A machine-learned model estimated all of the following values to approximate the stated functional; they are not calculations or measurements. Some random noise has been added.

The ML-estimated r2SCAN+rVV10 data give the relaxed separation work for Cu(001)/MgCO3(10-14) with an amount of B equivalent to 3/4 ML between film and substrate (remark: this method failed a lab check: a work of adhesion's change between two substrates) as about 0.39 J m⁻².
ML-estimated DFT (r2SCAN) | a film of Pt(111) on PtCoO2(01-12) with F impurities at 1.1e15 cm⁻² at the interface (remark: not checked against measurements) | work of separation (relaxed, with the impurity staying on whichever surface gives the lower energy) | 1.48 J m⁻²
With the ML-estimated DFT (r2SCAN) functional, the separation energy per unit area (after relaxation, impurity kept on the side that minimizes the energy) for Cu(001) bonded to W2C(111) with a sheet density of 8.2e14 H atoms per cm² in between (remark: not checked against measurements) works out to 2.2 J m⁻².
Next is interstitial Pd at an interface site in the YGe/Si(110) stack (remark: an idealized interface), where ML-estimated DFT (r2SCAN) puts the interface segregation energy (lowest-energy interface site minus semiconductor bulk site) at -2.3 eV.
The ML-estimated hybrid DFT (HSE06) result for the pair binding energy (isolated defects minus complex) for neutral defects of the complex formed by N substituting for O and a Cl interstitial in rock-salt magnesia is 0.8 eV.
Result for a complex of zirconium at an interstitial site and aluminum-site zirconium in corundum (Al2O3), ML-estimated hybrid DFT (HSE06) level, binding energy (positive if they attract) (between neutral defects): 0.1 eV.
Within ML-estimated r2SCAN+rVV10, the relaxed separation energy per unit area for CuPd(110) in contact with VN(001) across an interface containing a sheet density of 4.0e14 O atoms per cm² (remark: this method has passed no lab check, and failed one on pairs that react) comes to about 0.9 J m⁻².
Next is a substitutional C atom at the plane of contact between PdGe and Si(111) (remark: an idealized interface), where ML-estimated DFT (r2SCAN) puts the interfacial segregation energy at -0.4 eV.
For a system consisting of a B monovacancy paired with the N interstitial (V_{B}–Nᵢ) in cubic boron arsenide, the ML-estimated hybrid DFT (HSE06) binding energy (positive if they attract) (between neutral defects) is 3.56 eV.
